Estimates for ideal, clean interfaces

We ran ML-predicted r²SCAN+rVV10 on a Fe3O4(111)/Si(111) junction (remark: this method failed a lab check: work of separation) and found that its work of interfacial separation is 2.45 J m⁻².
We ran ML-predicted r²SCAN+rVV10 on a ZrCl2(0001)/InP(100) junction and found that its work of interfacial separation is 0.25 J m⁻².
We ran ML-predicted r²SCAN+rVV10 on Fm-3m NbN(100) on P63/mmc Ti3AlC2(0001) and found that its work of interfacial separation is 3.61 J m⁻².
We ran ML-predicted r²SCAN+rVV10 on a ZrSi2(001)/BaGeF6(01-12) junction (remark: this method failed a lab check: work of separation) and found that its work of interfacial separation is 0.82 J m⁻².
When F-43m YPtSb(110) on P-4m2 InGaP2(112) [zincblende (110)] is calculated with ML-predicted r²SCAN+rVV10, the work of interfacial separation is 1.26 J m⁻².
We ran ML-predicted r²SCAN+rVV10 on CoAl(110) on NaTaO3(010) (orthorhombic perovskite structure) (remark: this method failed a lab check: a work of adhesion's change between two substrates) and found that its work of separation (WoS) is 0.6 J m⁻².
We ran ML-predicted r²SCAN+rVV10 on a Ti3Al(20-21)/AgGaS2(103) junction (remark: this method failed a lab check: work of separation) and found that its work of interfacial separation is 2.8 J m⁻².
We ran ML-predicted r²SCAN+rVV10 on a CuBS2(103)/BiNbO4(010) junction and found that its work of interfacial separation is 0.32 J m⁻².